These calculated values have been blurred a little, so none is exact

| formula | symmetry | case | theory | remark | result |
|---|---|---|---|---|---|
| rhombohedral LaAlO3 | R-3c | vacancy on the La sublattice and the Mg_Al substitutional defect on neighbouring sites | approximate HSE06 | the host may rearrange around Mg_Al–v_La(+1); a lower state of Mg_Al–v_La(+1) may be missing | energy released by the reaction Mg_Al(0) + v_La(+1) → Mg_Al–v_La(+1) 1.52 eV |
| β-Ga2O3 | - | nearest-neighbor pair of substitutional N on the O sublattice and a Fe_Ga substitution | approximate HSE06 | - | binding energy in the neutral charge state -0.17 eV |
| α-Al2O3 | R-3c | titanium atom occupying an aluminum site beside silicon at an aluminum site | approximate HSE06 | - | binding energy (Fermi level at mid-gap) 0.17 eV |
| rutile TiO2 | - | nearest-neighbor pair of a vacant O site and Al substituting for Ti | approximate HSE06 | sensitive to the host's soft mode | energy lowering upon pairing, Al_Ti(0) + v_O(+2) → Al_Ti–v_O(+2) -0.14 eV |
| monoclinic HfO2 | P21/c | In on Hf's site next to interstitial H | approximate HSE06 | - | pair binding energy at total charge 0 0.6 eV |
| InGaZnO4 | P2/m | one Sn atom in place of a host Ga atom with one Si atom in place of a host Ga atom as its nearest neighbour, an ordered alloy | approximate HSE06 | - | binding energy for Si_Ga(+1) + Sn_Ga(+1) → Si_Ga–Sn_Ga(+2) -0.46 eV |
| 4H-SiC | - | interstitial O and an extra C atom between lattice sites on neighbouring sites | approximate HSE06 | - | association energy for C_i(-1) + O_i(0) → C_i–O_i(-1) 2.42 eV |
| Si-I | - | Bi substituting for Si and Zn occupying one Si site side by side | approximate HSE06 | - | binding energy of the 0 complex 1.43 eV |
| bixbyite In2O3 | - | Ga on In's site next to interstitial F | approximate HSE06 | Ga_In–F_i can rearrange into a lower defect; F_i can rearrange into a lower defect | neutral binding energy -0.05 eV |
| rutile GeO2 | - | Al_Ge-Sb_Ge complex | approximate HSE06 | - | binding energy (positive if they attract) (Fermi level at mid-gap) 0.47 eV |
| Hf0.5Zr0.5O2 in hafnia's polar orthorhombic form, with Hf and Zr in alternate (001) planes | - | complex of substitutional Y on the Hf site and one H atom in an interstitial position at nearest-neighbour separation | approximate HSE06 | - | energy lowering upon pairing, Y_Hf(0) + H_i(+1) → Y_Hf–H_i(+1) -0.23 eV |
| germanium | - | B on the Ge site beside an Al atom occupying a Ge site | approximate HSE06 | - | E_B (neutral) -0.47 eV |
| zinc-blende GaAs | F-43m | first-neighbour pair formed by one O atom in place of a host As atom and Mg occupying one Ga site | approximate HSE06 | the host may rearrange around O_As(-1) | charge-conserving binding energy for Mg_Ga(-1) + O_As(-1) → Mg_Ga–O_As(-2) 0.83 eV |
| zinc-blende ZnSe | - | complex of a vacancy on the Zn sublattice and the Cl_Se substitutional defect at nearest-neighbour separation | approximate HSE06 | the host may rearrange around Cl_Se–v_Zn(+1) | stabilization energy of the pair in Cl_Se(+1) + v_Zn(0) → Cl_Se–v_Zn(+1) 0.21 eV |
| wurtzite AlN | - | Zn on the Al site next to the Al vacancy | approximate HSE06 | Zn_Al–v_Al can rearrange into a lower defect; v_Al can rearrange into a lower defect | neutral binding energy 1.03 eV |
| hexagonal BN | - | C_B substitutional defect immediately neighbouring the B monovacancy | approximate HSE06 | v_B can rearrange into a lower defect | reaction energy gain for C_B(+1) + v_B(-1) → C_B–v_B(0) 1.34 eV |
| GaSb-I | - | Zn_Ga-V_Ga complex | approximate HSE06 | - | pair binding energy at total charge -2 -0.3 eV |
| tetragonal SrTiO3 | I4/mcm | complex of a Nb atom occupying a Ti site and a Sc_Ti substitution | approximate HSE06 | sensitive to the host's soft mode; the perfect host can distort, which the reference lacks | energy gain upon Nb_Ti(+1) + Sc_Ti(-1) → Nb_Ti–Sc_Ti(0) 0.21 eV |
| zinc-blende SiGe | F-43m | 1NN complex of B at a site normally held by Ge with substitutional Ga on the Si site, an ordered alloy | approximate HSE06 | - | binding energy (positive if they attract) (between neutral defects) -0.22 eV |
| α-quartz SiO2 | - | S on O's site next to interstitial K | approximate HSE06 | S_O–K_i(+1) is lower with its parts further apart | complex binding energy for total charge +1 -0.17 eV |
| wurtzite GaN | P63mc | S on N's site next to interstitial F | approximate HSE06 | F_i can rearrange into a lower defect | binding energy of the pair in charge state 0 0.66 eV |
| wurtzite ZnO | P63mc | Mg substituting for Zn directly beside N at a site normally held by O | approximate HSE06 | - | binding energy for Mg_Zn(0) + N_O(-1) → Mg_Zn–N_O(-1) -0.42 eV |
| bixbyite Sc2O3 | - | first-neighbour pair formed by Si on the Sc sublattice and a single O vacancy | approximate HSE06 | - | binding energy with the Fermi level at mid-gap 0.66 eV |
| C | Fd-3m | Sn on C's site next to Sn on C's site | approximate HSE06 | Sn_C–Sn_C(0) may not be converged | binding energy of the neutral pair -4.43 eV |
| beta-Si3N4 | - | O replacing a N atom beside B replacing a Si atom | approximate HSE06 | - | fixed-charge binding energy (q = 0) 1.75 eV |
| m-ZrO2 | - | 1NN complex of substitutional Sc on the Zr site with an interstitial F atom | approximate HSE06 | Sc_Zr–F_i can rearrange into a lower defect; F_i can rearrange into a lower defect | pair binding energy (Sc_Zr(-1) + F_i(-1) → Sc_Zr–F_i(-2)) 0.2 eV |
| zinc-blende GaP | - | single Ga vacancy in the first coordination shell of Zn substituting for Ga | approximate HSE06 | Zn_Ga–v_Ga can rearrange into a lower defect; v_Ga can rearrange into a lower defect | energy released by the reaction Zn_Ga(-1) + v_Ga(-2) → Zn_Ga–v_Ga(-3) -0.23 eV |
| hafnon (HfSiO4) | - | B_Si-H_i pair | approximate HSE06 | - | binding energy, neutral complex from neutral partners 6.32 eV |
| zinc-blende InP | F-43m | single Zn atom replacing In directly beside the Cd-on-In substitution | approximate HSE06 | - | binding energy of the complex formed via Cd_In(-1) + Zn_In(-1) → Cd_In–Zn_In(-2) -0.23 eV |
| zinc-blende BAs | - | Be on B's site next to a vacancy of As | approximate HSE06 | Be_B–v_As can rearrange into a lower defect; v_As(0) can rearrange into a lower defect | binding energy in the neutral charge state 1.93 eV |
| hexagonal La2O3 | - | N_O-Si_La pair | approximate HSE06 | N_O–Si_La(+5) may not be converged; N_O(+4) may not be converged | binding energy of the +5 complex 0.79 eV |